Machine-learning estimates, not calculations

Within ML-predicted r2SCAN+rVV10, rock-salt LiF(100) with a trigonal TiTe2(0001) overlayer (remark: this method failed a lab check: work of separation) is found to have a work of separation (WoS) of 0.17 J m-2.

cubic PtAl(100) with a β-W(110) overlayer was studied in ML-predicted r2SCAN+rVV10, where its work of separation (WoS) equals 4.02 J m-2.

P-6m2 MoP(10-10) on P63/mmc La(0001) was studied in ML-predicted r2SCAN+rVV10, where its work of separation (WoS) equals 3.48 J m-2.

bct Pa(110) with an α-Th(100) overlayer was studied in ML-predicted r2SCAN+rVV10, where its work of separation (WoS) equals 2.46 J m-2.

hexagonal Zr3Al3C5(0001) with a 1T-PdTe2(0001) overlayer was studied in ML-predicted r2SCAN+rVV10, where its work of separation (WoS) equals 1.75 J m-2.

Within ML-predicted r2SCAN+rVV10, P-6m2 MoC(10-10) on Fm-3m TaC(100) is found to have a work of separation (WoS) of 2.89 J m-2.

Within ML-predicted r2SCAN+rVV10, P-421c Pd4Se(001) on P63/mmc Ta2AlC(0001) is found to have a work of separation (WoS) of 5.16 J m-2.

Within ML-predicted r2SCAN+rVV10, Fm-3m Ac(111) on I41/amd TiO2(101) (remark: this method failed a lab check: work of separation) is found to have a work of separation (WoS) of 2.14 J m-2.